A fitted model's guesses for real and hypothetical materials (not simulated directly)

We ran ML-r²SCAN on nickel in titanium at 750 K and found that its ΔG_seg at grain boundaries is -0.63 eV.
We ran ML-r²SCAN on bromine in ruthenium at 900 K and found that its ΔG_seg at grain boundaries is -1.53 eV.
When hafnium in silver at 850 K is calculated with ML-r²SCAN, the ΔG_seg at grain boundaries is -0.08 eV.
When mercury in copper at 450 K is calculated with ML-r²SCAN, the ΔG_seg at grain boundaries is -0.54 eV.
When yttrium in tantalum at 900 K is calculated with ML-r²SCAN, the ΔG_seg at grain boundaries is -0.92 eV.
When hydrogen in aluminum at 650 K is calculated with ML-r²SCAN, the ΔG_seg at grain boundaries is -0.19 eV.
When rhodium in nickel at 900 K is calculated with ML-r²SCAN, the ΔG_seg at grain boundaries is -0.24 eV.
When tantalum in ruthenium at 400 K is calculated with ML-r²SCAN, the ΔG_seg at grain boundaries is -0.26 eV.
When antimony in tantalum at 800 K is calculated with ML-r²SCAN, the ΔG_seg at grain boundaries is -0.69 eV.
When magnesium in aluminum at 700 K is calculated with ML-r²SCAN, the ΔG_seg at grain boundaries is -0.31 eV.
When F in Au at 550 K is calculated with ML-r²SCAN, the ΔG_seg at grain boundaries is -0.46 eV.
When hydrogen in nickel at 900 K is calculated with ML-r²SCAN, the ΔG_seg at grain boundaries is -0.26 eV.
When lithium in titanium at 400 K is calculated with ML-r²SCAN, the ΔG_seg at grain boundaries is -0.16 eV.
We ran ML-r²SCAN on chromium in copper at 750 K and found that its ΔG_seg at grain boundaries is -0.30 eV.
We ran ML-r²SCAN on cobalt in palladium at 400 K and found that its ΔG_seg at grain boundaries is -0.17 eV.
We ran ML-r²SCAN on manganese in tungsten at 700 K and found that its ΔG_seg at grain boundaries is -0.64 eV.
When fluorine in palladium at 800 K is calculated with ML-r²SCAN, the ΔG_seg at grain boundaries is -0.67 eV.
When iodine in ruthenium at 600 K is calculated with ML-r²SCAN, the ΔG_seg at grain boundaries is -1.44 eV.
When N in Cu at 850 K is calculated with ML-r²SCAN, the ΔG_seg at grain boundaries is -0.57 eV.
We ran ML-r²SCAN on chromium in copper at 400 K and found that its ΔG_seg at grain boundaries is -0.32 eV.
We ran ML-r²SCAN on chromium in silver at 600 K and found that its ΔG_seg at grain boundaries is -0.04 eV.
We ran ML-r²SCAN on Cl in Pd at 400 K and found that its ΔG_seg at grain boundaries is -0.91 eV.
When zirconium in tantalum at 550 K is calculated with ML-r²SCAN, the ΔG_seg at grain boundaries is -0.54 eV.
When arsenic in tungsten at 600 K is calculated with ML-r²SCAN, the ΔG_seg at grain boundaries is -1.87 eV.